zinc fluoride ZnF$_2$ in P2$_1$/c, monoclinic, (100) surface plane, from the bulk band edges by ML-HSE06 hybrid DFT => ionization energy 10.24 eV
nickel platinum bromide NiPtBr$_6$ in R$\bar{3}$, rhombohedral, (0001) surface plane, from the bulk band edges by ML-r2SCAN+U => ionization energy 7.11 eV
(110)-oriented Be$_3$C$_{24}$K$_{15}$N$_{26}$Nb$_3$ surface in I$\bar{4}$, tetragonal, from the bulk band edges by ML-r2SCAN meta-GGA => ionization energy 4.00 eV
calcium chromium oxide CaCrO$_4$ in P2$_1$/c, monoclinic, (011) surface plane, from the bulk band edges by ML-HSE06 hybrid DFT => ionization energy 8.83 eV